Surrogate-model predictions

Compound  Theory  Remark  Work of separation [J/m²]
P4/nmm LaOCl(001) on top of P42/mnm MnO2(100)  estimated r2SCAN+rVV10  -  0.35
P63/mmc V2GaC(0001) on R-3 CaPtF6(01-12)  estimated r2SCAN+rVV10  this method failed a lab check: work of separation  4.75
Fm-3m Rh(111) on top of P-31m CdAs2O6(10-12)  estimated r2SCAN+rVV10  this method failed a lab check: work of separation  1.59
Fm-3m ErSb(100) on top of P63mc CdS(10-10)  estimated r2SCAN+rVV10  this method failed a lab check: work of separation  0.76
I4/mmm BaO2(001) on top of I4/mmm Ba2SnO4(001)  estimated r2SCAN+rVV10  -  0.46
Cmcm YGe(111) on top of P42/mnm ZnSb2O6(101)  estimated r2SCAN+rVV10  this method failed a lab check: work of separation  2.81
P63/mmc Ru(10-10) on top of P4/mmm SrNb4O6(001)  estimated r2SCAN+rVV10  -  2.54
P-6m2 NbN(10-11) on top of R32 Ni3S2(21-31)  estimated r2SCAN+rVV10  -  2.73
C2/m BiSe2(10-1) on top of Pnma SnSe(100)  estimated r2SCAN+rVV10  -  0.44
P6/mmm YGa2(0001) on C2/m CuAl(001)  estimated r2SCAN+rVV10  -  2.9
P-43m Cu3TaTe4(110) on top of F-43m BAs(110)  estimated r2SCAN+rVV10  -  0.74
Ce(001) on TaN-ended Ta2N(10−11) (ε-Fe2N structure)  estimated r2SCAN+rVV10  this method has passed no lab check, and failed one on pairs that react  3.08
Fm-3m Th(111) on top of Fm-3m Rh(111)  estimated r2SCAN+rVV10  -  5.08
I4/mcm CuAl2(110) on top of Fm-3m PbSe(111)  estimated r2SCAN+rVV10  this method failed a lab check: work of separation  0.81
Pm-3m FeCo(110) on top of C2/m CuAl(10-1)  estimated r2SCAN+rVV10  -  3.35
F-43m BP(110) on top of Pm-3m Na3OCl(110)  estimated r2SCAN+rVV10  -  0.56
P6/mmm BaAg5(11-21) on top of I4/mmm TiAl3(112)  estimated r2SCAN+rVV10  -  1.97
Pt(001)/HfN(110)  estimated r2SCAN+rVV10  this method has passed no lab check, and failed one on pairs that react  4.55
P4mm BaTiO3(210) on top of I-42d CuGaTe2(110)  estimated r2SCAN+rVV10  -  0.82
Ba(110)/VN(001)  estimated r2SCAN+rVV10  this method has passed no lab check, and failed one on pairs that react  1.33
I41/amd Sn(100) on I41md NbAs(101)  estimated r2SCAN+rVV10  -  1.79
Pnnm Ti2Se(010) on top of P-3m1 La2O3(0001)  estimated r2SCAN+rVV10  this method failed a lab check: work of separation  1.91
I4/mmm Gd2BiO2(101) on top of Fddd TiSi2(111)  estimated r2SCAN+rVV10  -  1.2
Fd-3m SrPd2(100) on top of Pbam Ru5Si3(010)  estimated r2SCAN+rVV10  -  2.94